Estimated by a model fitted to DFT

When Au(111) on CoSn2(101) is calculated with ML-r²SCAN+rVV10, the ideal work of separation (W_sep) is 1.88 J m⁻².

We ran ML-r²SCAN+rVV10 on BaCl2(001) on Ag2BaSnS4(100) and found that its ideal work of separation (W_sep) is 0.42 J m⁻².

When Ti5Si4(100) on Ta5B6(010) is calculated with ML-r²SCAN+rVV10, the ideal work of separation (W_sep) is 4.57 J m⁻².

When Ir(111) on MgSiAs2(110) is calculated with ML-r²SCAN+rVV10 (remark: this method failed a lab check: work of separation), the ideal work of separation (W_sep) is 2.87 J m⁻².

We ran ML-r²SCAN+rVV10 on HoMg(110) on Ta3AlC2(0001) and found that its ideal work of separation (W_sep) is 3.27 J m⁻².

We ran ML-r²SCAN+rVV10 on Os(0001) on PbTe(100) (remark: this method failed a lab check: work of separation) and found that its ideal work of separation (W_sep) is 1.86 J m⁻².

We ran ML-r²SCAN+rVV10 on Cr5B3(101) on Au(110) and found that its ideal work of separation (W_sep) is 3.28 J m⁻².

We ran ML-r²SCAN+rVV10 on Ni(110) on Cu2HgGeS4(103) (remark: this method failed a lab check: work of separation) and found that its ideal work of separation (W_sep) is 2.69 J m⁻².

We ran ML-r²SCAN+rVV10 on Ni3Ge(111) on DyH2(111) and found that its ideal work of separation (W_sep) is 2.37 J m⁻².

When Na(100) on ThCl4(001) is calculated with ML-r²SCAN+rVV10 (remark: this method failed a lab check: work of separation), the ideal work of separation (W_sep) is 0.54 J m⁻².

When CoSi2(111) on hexagonal ZnS(10-10) [4H polytype] is calculated with ML-r²SCAN+rVV10 (remark: this method failed a lab check: work of separation), the ideal work of separation (W_sep) is 1.13 J m⁻².

When Fm-3m GeTe(100) on Pnma SrHfO3(010) is calculated with ML-r²SCAN+rVV10, the ideal work of separation (W_sep) is 0.94 J m⁻².

When BiTaO4(010) on Nb2O5(100) is calculated with ML-r²SCAN+rVV10, the ideal work of separation (W_sep) is 0.36 J m⁻².

When Ag2SiO3(011) on RbTbS2(10-14) is calculated with ML-r²SCAN+rVV10, the ideal work of separation (W_sep) is 1.24 J m⁻².

When Cu(100) on BiOBr(001) is calculated with ML-r²SCAN+rVV10 (remark: this method failed a lab check: work of separation), the ideal work of separation (W_sep) is 0.49 J m⁻².

We ran ML-r²SCAN+rVV10 on TbMg(110) on InBi(001) and found that its ideal work of separation (W_sep) is 1.57 J m⁻².

When WC(10-10) on Ti3AlN(111) is calculated with ML-r²SCAN+rVV10, the ideal work of separation (W_sep) is 5.43 J m⁻².

When Co2MnGa(110) on Co2AlSi2(11-20) is calculated with ML-r²SCAN+rVV10, the ideal work of separation (W_sep) is 3.93 J m⁻².

When I41/amd YSi2(001) on I-42m Ag2ZnSnS4(001) is calculated with ML-r²SCAN+rVV10 (remark: this method failed a lab check: work of separation), the ideal work of separation (W_sep) is 1.11 J m⁻².

We ran ML-r²SCAN+rVV10 on BeO(10-10) on BaPdS2(010) and found that its ideal work of separation (W_sep) is 0.46 J m⁻².

We ran ML-r²SCAN+rVV10 on Zr5Te4(110) on YP(100) and found that its ideal work of separation (W_sep) is 0.97 J m⁻².

When CuMnAs(001) on Ni3Sn4(100) is calculated with ML-r²SCAN+rVV10, the ideal work of separation (W_sep) is 2.86 J m⁻².

We ran ML-r²SCAN+rVV10 on TaB2(0001) on MgB9N(10-11) (remark: this method failed a lab check: work of separation) and found that its ideal work of separation (W_sep) is 4.36 J m⁻².

When Sr2Nb5O9(001) on NbRu(101) is calculated with ML-r²SCAN+rVV10, the ideal work of separation (W_sep) is 2.16 J m⁻².

We ran ML-r²SCAN+rVV10 on ZrNi3(10-10) on CrO2(101) and found that its ideal work of separation (W_sep) is 3.5 J m⁻².

When Nb(110) on TlI(111) is calculated with ML-r²SCAN+rVV10 (remark: this method failed a lab check: work of separation), the ideal work of separation (W_sep) is 1.24 J m⁻².

When Ti2AlC(0001) on Hf5Ge3(10-10) is calculated with ML-r²SCAN+rVV10, the ideal work of separation (W_sep) is 4.17 J m⁻².

We ran ML-r²SCAN+rVV10 on P21/m TaSe3(001) on P-6m2 NbN(10-12) and found that its ideal work of separation (W_sep) is 2.45 J m⁻².

When HgI2(001) on CdZnTe2(001) [zincblende (100)] is calculated with ML-r²SCAN+rVV10, the ideal work of separation (W_sep) is 0.26 J m⁻².

We ran ML-r²SCAN+rVV10 on TbHg(100) on Al(111) and found that its ideal work of separation (W_sep) is 2.3 J m⁻².

When P63/mmc Zn(0001) on Imma BaAg2(011) is calculated with ML-r²SCAN+rVV10, the ideal work of separation (W_sep) is 1.25 J m⁻².

We ran ML-r²SCAN+rVV10 on ScPdSb(110) on AuI(001) and found that its ideal work of separation (W_sep) is 0.69 J m⁻².